Estimated by a model fitted to DFT

Pm-3m LiTl(110) on Pm-3n Mo3Ge(100) was studied in ML-r2SCAN+rVV10, where its work of separation equals 2.26 J/m2. Within ML-r2SCAN+rVV10, the Ag(111)/NaTaO₃(120) (orthorhombic perovskite structure) interface (remark: this method failed a lab check: a work of adhesion's change between two substrates) is found to have a work of separation of 0.51 J/m2. the P6₃/mmc Dy(0001)/Fd3̄m ZrMo₂(111) interface was studied in ML-r2SCAN+rVV10, where its work of separation equals 3.76 J/m2. Within ML-r2SCAN+rVV10, the P3̄m1 ZrTe₂(0001)/Pm3̄m Pd₃Sn(100) interface is found to have a work of separation of 1.57 J/m2. the Pm3̄n V₃Sn(110)/Pca2₁ ZrO₂(110) interface was studied in ML-r2SCAN+rVV10 (remark: this method failed a lab check: work of separation), where its work of separation equals 3.15 J/m2. P63/mcm Zr5Al3C(0001) on P63/mmc Tc(0001) was studied in ML-r2SCAN+rVV10, where its work of separation equals 4.21 J/m2. Within ML-r2SCAN+rVV10, the P4/mmm MnIr(112)/F4̄3m BN(100) interface (remark: this method failed a lab check: work of separation) is found to have a work of separation of 3.25 J/m2. Pm-3m BaZrO3(100) on F-43m SiC(110) was studied in ML-r2SCAN+rVV10, where its work of separation equals 2.5 J/m2. Within ML-r2SCAN+rVV10, the I4/mmm MoSi₂(101)/Fm3̄m SrS(100) interface (remark: this method failed a lab check: work of separation) is found to have a work of separation of 0.9 J/m2. the Fm3̄m Co₂FeAl(100)/F4̄3m GaP(110) interface was studied in ML-r2SCAN+rVV10 (remark: this method failed a lab check: work of separation), where its work of separation equals 3.13 J/m2. Within ML-r2SCAN+rVV10, the I4/m Ti₅Se₄(110)/P4/nmm SrTiN₂(001) interface (remark: this method failed a lab check: work of separation) is found to have a work of separation of 0.64 J/m2. the P6₃/mcm Sc₅Ge₃(101̄0)/P6₃/mmc Cr₂AlC(0001) interface was studied in ML-r2SCAN+rVV10, where its work of separation equals 4.02 J/m2. F-43m GaAs(110) on P-4m2 AlGaAs2(112) [zincblende (110)] was studied in ML-r2SCAN+rVV10, where its work of separation equals 1.79 J/m2. Within ML-r2SCAN+rVV10, Pm-3m RuAl(111) on R3m GeTe(11-20) (remark: this method failed a lab check: work of separation) is found to have a work of separation of 3.52 J/m2. Within ML-r2SCAN+rVV10, the I4̄2d ZnSnP₂(100)/Pm3̄m KNiF₃(100) interface is found to have a work of separation of 0.6 J/m2. Within ML-r2SCAN+rVV10, the P4̄3m Cu₃TaTe₄(100)/Ibam SiSe₂(110) interface is found to have a work of separation of 0.34 J/m2. Within ML-r2SCAN+rVV10, Fm-3m Pd(100) on Im-3m Cr(111) is found to have a work of separation of 4.6 J/m2. Within ML-r2SCAN+rVV10, the Pnma IrSi(101)/R3̄m Bi₄Se₃(0001) interface is found to have a work of separation of 0.97 J/m2. the I4/mcm Mo₅Si₃(101)/P3̄m1 CaO₂H₂(0001) interface was studied in ML-r2SCAN+rVV10 (remark: this method failed a lab check: work of separation), where its work of separation equals 0.79 J/m2. Within ML-r2SCAN+rVV10, the Fm3̄m Al(111)/P4₂/mnm Bi₂MgO₆(101) interface (remark: this method failed a lab check: work of separation) is found to have a work of separation of 8.43 J/m2. Within ML-r2SCAN+rVV10, the R3̄ BaSnF₆(101̄0)/Cmce Bi₂TeO₆(010) interface is found to have a work of separation of 0.77 J/m2. the Fddd TiSi₂(001)/R3̄ La₄Ti₃O₁₂(0001) interface was studied in ML-r2SCAN+rVV10 (remark: this method failed a lab check: work of separation), where its work of separation equals 1.06 J/m2. the F4̄3m TiPtGe(110)/Cmcm CaPtO₃(001) interface was studied in ML-r2SCAN+rVV10, where its work of separation equals 2.5 J/m2. Within ML-r2SCAN+rVV10, P63/mmc Be(0001) on R-3m B6P(0001) (remark: this method failed a lab check: work of separation) is found to have a work of separation of 3.38 J/m2. the Fd3̄m Si(110)/Amm2 BaTiO₃(010) interface was studied in ML-r2SCAN+rVV10, where its work of separation equals 1.67 J/m2. the R3̄m PtCoO₂(011̄2)/I4̄2d MgGeAs₂(100) interface was studied in ML-r2SCAN+rVV10 (remark: this method failed a lab check: work of separation), where its work of separation equals 1.54 J/m2. the P4/nmm ZrSiS(001)/Fm3̄m Ag(111) interface was studied in ML-r2SCAN+rVV10, where its work of separation equals 0.91 J/m2. the P6̄m2 MoC(101̄0)/I4/mmm Ca₄P₂O(110) interface was studied in ML-r2SCAN+rVV10 (remark: this method failed a lab check: work of separation), where its work of separation equals 1.14 J/m2. I-43m Pd16S7(110) on Fm-3m DyH2(110) was studied in ML-r2SCAN+rVV10, where its work of separation equals 2.69 J/m2. Within ML-r2SCAN+rVV10, the P6₃/mmc InGaO₃(0001)/Fm3̄m HoN(100) interface is found to have a work of separation of 1.54 J/m2. Within ML-r2SCAN+rVV10, the Pnma SrRuO₃(010)/Fm3̄m CaO(100) interface (remark: this method failed a lab check: work of separation) is found to have a work of separation of 1.14 J/m2. Within ML-r2SCAN+rVV10, the I4/mmm Pt₂Si(101)/P6₃/mmc Ti(0001) interface is found to have a work of separation of 4.29 J/m2.